# Values estimated by a neural network (not simulated directly)

Calculations on the (11-3) facet of Ge3Se4 [C2/m] with ML-r2SCAN meta-GGA yield a work function φ of 5.07 eV.